Estimates for ideal, clean interfaces

[ML-estimated r²SCAN+rVV10] hexagonal La(0001)/rhombohedral RbLaO2(0001) interface (remark: this method failed a lab check: work of separation): interfacial work of separation = 0.26 J/m²
[ML-estimated r²SCAN+rVV10] tetragonal MnGa(001)/B2 HoHg(100) interface: interfacial work of separation = 2.76 J/m²
[ML-estimated r²SCAN+rVV10] face-centered cubic Pt(100)/hexagonal Sc5Ge3(10-10) interface: interfacial work of separation = 5.35 J/m²
[ML-estimated r²SCAN+rVV10] hexagonal SrPd5(0001)/cubic BeS(110) interface (remark: this method failed a lab check: work of separation): interfacial work of separation = 1.42 J/m²
[ML-estimated r²SCAN+rVV10] Im-3m Ra(110) on Fd-3m ZrMo2(100): interfacial work of separation = 1.75 J/m²
[ML-estimated r²SCAN+rVV10] P42/mnm RuIn3(101) on I-42d ZnSnAs2(110): interfacial work of separation = 1.57 J/m²
[ML-estimated r²SCAN+rVV10] NaCl-type InTe(111)/orthorhombic ZrPtGe(100) interface: interfacial work of separation = 2.54 J/m²
[ML-estimated r²SCAN+rVV10] orthorhombic Cr3C2(001)/pyrite CuS2(110) interface: interfacial work of separation = 3.67 J/m²
[ML-estimated r²SCAN+rVV10] tetragonal FePt(001)/tetragonal MgH2(101) interface (remark: this method failed a lab check: work of separation): interfacial work of separation = 2.56 J/m²
[ML-estimated r²SCAN+rVV10] cubic ScPd3(110)/cubic ZrRh3(110) interface: interfacial work of separation = 4.89 J/m²
[ML-estimated r²SCAN+rVV10] tetragonal Ta5Si3(101)/pyroxene-type BiGaO3(001) interface (remark: this method failed a lab check: work of separation): interfacial work of separation = 2.23 J/m²
[ML-estimated r²SCAN+rVV10] orthorhombic MoO3(100)/cubic CdTe(110) interface: interfacial work of separation = 0.19 J/m²
[ML-estimated r²SCAN+rVV10] cubic PdCu3(111)/β-Ta2N(0001) interface: interfacial work of separation = 4.61 J/m²
[ML-estimated r²SCAN+rVV10] cubic InP(100)/tetragonal Ba2SnO4(001) interface: interfacial work of separation = 0.93 J/m²
[ML-estimated r²SCAN+rVV10] rhombohedral PdCoO2(0001)/hexagonal Re(10-11) interface: interfacial work of separation = 6.07 J/m²
[ML-estimated r²SCAN+rVV10] P6/mmm CoSn(20-21) on P-3m1 SrZn2As2(10-11) (remark: this method failed a lab check: work of separation): interfacial work of separation = 1.08 J/m²
[ML-estimated r²SCAN+rVV10] rhombohedral Zr3O(0001)/rhombohedral CaCO3(10-14) interface (remark: this method failed a lab check: work of separation): interfacial work of separation = 1.09 J/m²
[ML-estimated r²SCAN+rVV10] Pm-3m HfRu(100) on P21/c Pt5Se4(001): interfacial work of separation = 3.42 J/m²
[ML-estimated r²SCAN+rVV10] rhombohedral Bi(0001)/tetragonal CuAlSe2(110) interface (remark: this method failed a lab check: work of separation): interfacial work of separation = 0.35 J/m²
[ML-estimated r²SCAN+rVV10] hexagonal LaZn5(11-21)/cubic LaSn3(100) interface: interfacial work of separation = 2.01 J/m²
[ML-estimated r²SCAN+rVV10] trigonal V6C5(0001)/D03 LaMg3(111) interface: interfacial work of separation = 3.31 J/m²
[ML-estimated r²SCAN+rVV10] I4/mcm Zr2Ni(211) on I-4 Zr3Te(110): interfacial work of separation = 3.64 J/m²
[ML-estimated r²SCAN+rVV10] face-centered cubic Pd(100)/orthorhombic CuTe(001) interface: interfacial work of separation = 1.93 J/m²
[ML-estimated r²SCAN+rVV10] tetragonal Ti2N(110)/orthorhombic NbB(111) interface: interfacial work of separation = 4.09 J/m²